README: all listed values are machine-learned estimates of what the stated method would give and should not be cited as calculations or measurements. Some random noise has been added.

The ML-estimated HSE06 number for the vacancy-dopant cluster binding energy (amount by which the neutral cluster lies below all its isolated neutral parts) of a monovacancy with one Se and one As substituted in its first shell in diamond-cubic Ge (Fd-3m) is about 3.94 eV.
The pairing energy (isolated defects minus complex) for neutral defects that ML-estimated HSE06 assigns to N at the Si position neighboring Cd at the Si position (N_Si–Cd_Si) in zinc-blende Si₀.₅Ge₀.₅ (atomically ordered alloy) is 1.6 eV.
For the stepwise interstitial binding energy for a monovacancy with two Bi substituted in its first shell in diamond cubic Si (Fd-3m) after capturing one Hf atom in an interstitial position (remark: all defects neutral), the ML-estimated HSE06 value is 2.1 eV.
If you need the binding energy (neutral defects, isolated defects minus complex) for the oxygen-chromium pair (O_i–Cr_Si) in diamond cubic elemental silicon (#227), ML-estimated HSE06 gives about 0.38 eV.
For Br on Si's site next to Ti on Si's site in diamond cubic Si (Fd-3m), the binding energy (positive if they attract) (between neutral defects) expected from ML-estimated HSE06 is 1.8 eV.
As for an extra Zr atom between lattice sites bound to a complex of one vacancy and two S on adjoining lattice sites in germanium (remark: all defects neutral), the stepwise interstitial binding energy with ML-estimated HSE06 comes out at 3.00 eV.
ML-estimated HSE06 predicts the capture energy (drop in energy on adding one neutral interstitial to the neutral cluster) for a single Co interstitial added to the vacancy-centred InV cluster in diamond-cubic Ge (Fd-3m) to be 2.3 eV.
For a cluster of two Te and two Al substituted next to a vacancy in Si-I, the ML-estimated HSE06 total complex binding energy (summed formation energies of the neutral constituents minus that of the neutral cluster) is about 7.5 eV.
The entry for the Au(Ge)–Pd(i) complex in α-Ge records the ML-estimated HSE06 binding energy (positive if they attract) (between neutral defects) as about 1.3 eV.
We report the ML-estimated HSE06 interstitial-to-cluster binding energy for the Ni interstitial held at a vacancy decorated with two Sn on adjacent substitutional sites in α-germanium (remark: all defects neutral) as 2.7 eV.
In the case of the gold-zinc pair (Au_i–Zn_i) in diamond cubic Si (Fd-3m), the binding energy Eb (positive means attraction) for neutral defects from ML-estimated HSE06 is about 1.0 eV.
With exchange and correlation described by ML-estimated HSE06, the stepwise interstitial binding energy for interstitial Pt bound to the Ga3V complex in diamond cubic Si (Fd-3m) (remark: all defects neutral) is 3.1 eV.
